S₄Si₅ [I4/m], S vacancy diffusion, path: the easiest by ML-r²SCAN on a learned potential's paths => migration energy 1.21 eV
MgSrO2 [Pmc21], Mg migration by the vacancy mechanism, charge: 2, path: the easiest by ML-HSE06 on a learned potential's paths => migration energy 1.63 eV
rock salt ORa, Ra interstitial migration, ion charge: 2, path: the easiest by ML-r²SCAN on a learned potential's paths => migration energy 0.19 eV
RhSn [P6/mmm], Rh vacancy diffusion, path: the easiest by ML-r²SCAN on a learned potential's paths => migration energy 1.99 eV
AsTa₂Te [P6₃/mmc], Ta vacancy diffusion, path: the easiest by ML-r²SCAN on a learned potential's paths => migration energy 2.86 eV
Na2HgGeS4 [I-42m], Na migration by the interstitial mechanism, charge: 1, path: the easiest by ML-r²SCAN on a learned potential's paths => migration energy 0.18 eV
LaNi₄O₈ [R-3m], O vacancy diffusion, ion charge: -2, path: the easiest by ML-r²SCAN+U on a learned potential's paths => migration energy 1.34 eV
HfOsIrIn [F-43m], Os migration by the vacancy mechanism, path: the easiest by ML-r²SCAN on a learned potential's paths => migration energy 3.40 eV